Surrogate-model predictions for known or invented materials.

Calculations on I4122 CdAs2(110) on Pm-3m TbHg(110), fit 3 with ML-r²SCAN+rVV10 (remark: this method failed a lab check) yield an interfacial work of separation of 1.77 J/m^2.
Calculations on P42/mnm RuO2(100) on Fm-3m Al(100) with ML-r²SCAN+rVV10 (remark: this method failed a lab check) yield an interfacial work of separation of 4.66 J/m^2.
With ML-r²SCAN+rVV10, we obtain for A15 tungsten(100) on PrMg(100) (remark: this method failed a lab check) an interfacial work of separation of 3.41 J/m^2.
With ML-r²SCAN+rVV10, we obtain for P212121 BaSiO3(001) on I-42m Cu2ZnSiTe4(103) (remark: this method failed a lab check) an interfacial work of separation of 0.59 J/m^2.
Calculations on BiTi8O7(010) on aluminum tetraoxycarbide (010) with ML-r²SCAN+rVV10 (remark: this method failed a lab check) yield an interfacial work of separation of 1.19 J/m^2.
With ML-r²SCAN+rVV10, we obtain for FeNi3(110) on CaZn2As2(10-11) (remark: this method failed a lab check) an interfacial work of separation of 2.21 J/m^2.
With ML-r²SCAN+rVV10, we obtain for Fm-3m VN(100) on Fd-3m LiGa(111) (remark: this method failed a lab check) an interfacial work of separation of 1.15 J/m^2.
Calculations on lithium bromide (100) on zinc telluride (110) with ML-r²SCAN+rVV10 (remark: this method failed a lab check) yield an interfacial work of separation of 0.19 J/m^2.
Calculations on Fm-3m BaS(100) on F-43m YNiBi(100) with ML-r²SCAN+rVV10 (remark: this method failed a lab check) yield an interfacial work of separation of 1.12 J/m^2.
With ML-r²SCAN+rVV10, we obtain for tantalum(110) on beryllium telluride (110) (remark: this method failed a lab check) an interfacial work of separation of 1.99 J/m^2.
With ML-r²SCAN+rVV10, we obtain for P-4m2 InGaP2(001) [zincblende (100)] on R-3m MoB2(10-14) (remark: this method failed a lab check) an interfacial work of separation of 1.93 J/m^2.
Calculations on iridium(111) on Sr2SnS4(010) with ML-r²SCAN+rVV10 (remark: this method failed a lab check) yield an interfacial work of separation of 1.22 J/m^2.
Calculations on P6422 TaSi2(10-11) on I4/mmm Ca4Sb2O(001) with ML-r²SCAN+rVV10 (remark: this method failed a lab check) yield an interfacial work of separation of 1.20 J/m^2.
With ML-r²SCAN+rVV10, we obtain for ε-GaSe(0001) on copper gallium diselenide (101) (remark: this method failed a lab check) an interfacial work of separation of 0.18 J/m^2.
Calculations on indium(110) on indium monoselenide (0001) (P-6m2) with ML-r²SCAN+rVV10 (remark: this method failed a lab check) yield an interfacial work of separation of 0.32 J/m^2.
With ML-r²SCAN+rVV10, we obtain for Nb5N6(0001) on dimolybdenum boride (211) (remark: this method failed a lab check) an interfacial work of separation of 3.17 J/m^2.
With ML-r²SCAN+rVV10, we obtain for P-3m1 MgAl2C2(0001) on Pbam Bi2Al4O9(010) (remark: this method failed a lab check) an interfacial work of separation of 0.68 J/m^2.
With ML-r²SCAN+rVV10, we obtain for aluminum antimonide (110) on strontium fluoride (111) (remark: this method failed a lab check) an interfacial work of separation of 0.60 J/m^2.
Calculations on HfIr3(110) on tellurium dioxide (100) with ML-r²SCAN+rVV10 (remark: this method failed a lab check) yield an interfacial work of separation of 2.61 J/m^2.
Calculations on AuSn(10-11) on strontium cyanamide (01-12) with ML-r²SCAN+rVV10 (remark: this method failed a lab check) yield an interfacial work of separation of 0.67 J/m^2.
Calculations on V3Sb(110) on sodium oxide (110) with ML-r²SCAN+rVV10 (remark: this method failed a lab check) yield an interfacial work of separation of 2.65 J/m^2.
With ML-r²SCAN+rVV10, we obtain for I41/amd Mg2NF(001) on I4/mmm Sr2TiO4(001), fit 2 (remark: this method failed a lab check) an interfacial work of separation of 1.10 J/m^2.
Calculations on cubic boron nitride (110) on aluminum phosphide (100) with ML-r²SCAN+rVV10 (remark: this method failed a lab check) yield an interfacial work of separation of 0.96 J/m^2.
With ML-r²SCAN+rVV10, we obtain for P3112 V6C5(0001) on Fm-3m HfO2(111) (remark: this method failed a lab check) an interfacial work of separation of 1.80 J/m^2.
With ML-r²SCAN+rVV10, we obtain for silver metagermanate (001) on RbLaO2(10-11), lattice match 2 (remark: this method failed a lab check) an interfacial work of separation of 1.37 J/m^2.
Calculations on Fm-3m TaC(100) on Fm-3m Na2Se(111) with ML-r²SCAN+rVV10 (remark: this method failed a lab check) yield an interfacial work of separation of 0.45 J/m^2.
With ML-r²SCAN+rVV10, we obtain for magnesium silicon nitride (010) on palladium disulfide (001) (remark: this method failed a lab check) an interfacial work of separation of 0.60 J/m^2.
Calculations on I41/amd Mo2N(101) on R-3 SbI3(0001) with ML-r²SCAN+rVV10 (remark: this method failed a lab check) yield an interfacial work of separation of 1.86 J/m^2.
With ML-r²SCAN+rVV10, we obtain for CoSn(0001) on tetragonal barium titanate (100), lattice match 2 (remark: this method failed a lab check) an interfacial work of separation of 1.84 J/m^2.
Calculations on Pm-3m TaIr3(100) on I4/mcm W5Si3(100) with ML-r²SCAN+rVV10 (remark: this method failed a lab check) yield an interfacial work of separation of 4.37 J/m^2.
With ML-r²SCAN+rVV10, we obtain for Ti3AlN(100) on hexagonal boron nitride (0001) (remark: this method failed a lab check) an interfacial work of separation of 0.52 J/m^2.
Calculations on Sc3InN(100) on copper gallium sulfide (101) with ML-r²SCAN+rVV10 (remark: this method failed a lab check) yield an interfacial work of separation of 2.16 J/m^2.